Approximate values from a learned model for known or invented materials.

Q: What does ML-r2SCAN+rVV10 with HSE06 band edges give for GeTe(100) [Fm-3m] contacted by AlB2(10-11) [P6/mmm] (remark: this method failed a lab check)?
A: The barrier height ΦBn is 0.30 eV.

Q: What does ML-r2SCAN+rVV10 with HSE06 band edges give for CdAs2(100) [I4_122] contacted by Re(10-10) [P6_3/mmc] (remark: this method failed a lab check)?
A: The barrier height ΦBn is 0.12 eV.

Task: estimate the ML-r2SCAN+rVV10 with HSE06 band edges result for La2O2Se(01-11) [P-3m1] contacted by NiSi(001) [Pnma] (remark: this method failed a lab check).
Answer: barrier height ΦBn 1.02 eV

Q: What does ML-r2SCAN+rVV10 with HSE06 band edges give for P63/m Nb3Te4(10-10) on I-42d SiO2(110) (remark: this method failed a lab check)?
A: The barrier height ΦBn is 2.96 eV.

Task: estimate the ML-r2SCAN+rVV10 with HSE06 band edges result for SrBiO3(10-1) [P2_1/c] contacted by Pd3S(001) [Cmcm] (remark: this method failed a lab check).
Answer: barrier height ΦBn 0.27 eV

Task: estimate the ML-r2SCAN+rVV10 with HSE06 band edges result for MgO(100) [Fm-3m] contacted by WC(10-10) [P-6m2], coincidence cell 2 (remark: this method failed a lab check).
Answer: barrier height ΦBn 4.57 eV

Task: estimate the ML-r2SCAN+rVV10 with HSE06 band edges result for Ccce AuSn4(010) on R-3 MgPSe3(0001) (remark: this method failed a lab check).
Answer: barrier height ΦBn 0.72 eV

Q: What does ML-r2SCAN+rVV10 with HSE06 band edges give for ZnSnP2(110) [I-42d] contacted by Pt2Si(112) [I4/mmm] (remark: this method failed a lab check)?
A: The barrier height ΦBn is 0.82 eV.

Task: estimate the ML-r2SCAN+rVV10 with HSE06 band edges result for Bi2TeO5(100) [Aem2] contacted by La2BiO2(101) [I4/mmm] (remark: this method failed a lab check).
Answer: barrier height ΦBn 0.37 eV

Q: What does ML-r2SCAN+rVV10 with HSE06 band edges give for K2Te(111) [Fm-3m] contacted by HoRh(110) [Pm-3m] (remark: this method failed a lab check; 4f levels left out)?
A: The barrier height ΦBn is 0.13 eV.

Task: estimate the ML-r2SCAN+rVV10 with HSE06 band edges result for SrBiO3(010) [P2_1/c] contacted by ScAl3(100) [Pm-3m] (remark: this method failed a lab check).
Answer: barrier height ΦBn -0.19 eV

Q: What does ML-r2SCAN+rVV10 with HSE06 band edges give for ZrOS(110) [P2_13] contacted by Nb3Pt(110) [Pm-3n] (remark: this method failed a lab check)?
A: The barrier height ΦBn is 0.71 eV.

Task: estimate the ML-r2SCAN+rVV10 with HSE06 band edges result for BaS(100) [Fm-3m] contacted by YSi2(001) [I4_1/amd] (remark: this method failed a lab check).
Answer: barrier height ΦBn 0.93 eV

Task: estimate the ML-r2SCAN+rVV10 with HSE06 band edges result for Li3N(11-20) [P6/mmm] contacted by ZrRu(110) [Pm-3m] (remark: this method failed a lab check).
Answer: barrier height ΦBn 0.23 eV

Task: estimate the ML-r2SCAN+rVV10 with HSE06 band edges result for P-3m1 PtSe2(0001) on R-3c InF3(01-12), fit 2 (remark: this method failed a lab check).
Answer: barrier height ΦBn 0.72 eV

Task: estimate the ML-r2SCAN+rVV10 with HSE06 band edges result for KLaO2(10-14) [R-3m] contacted by NbIr(101) [P4/mmm], coincidence cell 3 (remark: this method failed a lab check).
Answer: barrier height ΦBn 1.34 eV